A fitted model's guesses for materials that may not exist (not first-principles results).

[ML-DFT (r2SCAN)] Rh₃Ru₈Al₉Mg₂ (R3̄m, no. 166): bulk modulus B = 194 GPa
[ML-r²SCAN+U] AgCu₂Ba₂F₁₂ (P1̄, no. 2): bulk modulus B = 57 GPa
[ML-r²SCAN+rVV10] VK₂Ge₂SbSe₆S₃ (P2₁/m, no. 11): bulk modulus B = 17.7 GPa
[ML-r²SCAN+rVV10] Cs2AuSn (I-4c2): bulk modulus B = 13.7 GPa
[ML-DFT (r2SCAN)] Nb₂MgO₄ (Pnma, no. 62): bulk modulus B = 190 GPa
[ML-DFT (r2SCAN)] Ga₂Mg₂Ca₂Y (R3m, no. 160): bulk modulus B = 41.1 GPa
[ML-r²SCAN+rVV10] Sc₄Si₂Ni₂₁Ge₆Pt₇ (Pmm2, no. 25): bulk modulus B = 203 GPa
[ML-r²SCAN+U] KGe₂V₃O₉ (P6₃/mmc, no. 194): bulk modulus B = 105 GPa